Surrogate-model predictions

surrogate r2SCAN+rVV10 predicts that TaP(001) with a VRh3(100) overlayer has an ideal work of separation (W_sep) of 5.25 J/m².

surrogate r2SCAN+rVV10 gives Bi(0001) on KBr(110) (rock salt structure) (remark: this method failed a lab check: a work of adhesion's change between two substrates) a separation work of 0.25 J/m².

surrogate r2SCAN+rVV10 gives RuO2(101) with a LiPd(10-10) overlayer an ideal work of separation (W_sep) of 2.31 J/m².

surrogate r2SCAN+rVV10 gives LiC(101) with a SnO2(100) overlayer an ideal work of separation (W_sep) of 0.87 J/m².

surrogate r2SCAN+rVV10 gives SrCaGe(001) with a Pt(111) overlayer (remark: this method failed a lab check: work of separation) an ideal work of separation (W_sep) of 2.9 J/m².

surrogate r2SCAN+rVV10 gives P63/mmc Hf2S(0001) on I-42d CuInSe2(101) (remark: this method failed a lab check: work of separation) an ideal work of separation (W_sep) of 2.98 J/m².

surrogate r2SCAN+rVV10 gives AlGaAs2(100) [zincblende (110)] with a Sr2Nb2O7(010) overlayer an ideal work of separation (W_sep) of 1.28 J/m².

surrogate r2SCAN+rVV10 predicts that KSmS2(10-14) with a ThSe(100) overlayer (remark: this method failed a lab check: work of separation) has an ideal work of separation (W_sep) of 1.12 J/m².

surrogate r2SCAN+rVV10 predicts that Sc(0001) bonded to rock salt-type ScN(001) (remark: this method failed its lab check) has a separation work of 1.96 J/m².

surrogate r2SCAN+rVV10 predicts that MgPd(111) with a HfMo2(111) overlayer has an ideal work of separation (W_sep) of 3.62 J/m².

surrogate r2SCAN+rVV10 gives orthorhombic BaTiO3(010) with a Sr3GeO(100) overlayer an ideal work of separation (W_sep) of 1.03 J/m².

surrogate r2SCAN+rVV10 predicts that ZnSe(110) with a NiGe(101) overlayer (remark: this method failed a lab check: work of separation) has an ideal work of separation (W_sep) of 1.04 J/m².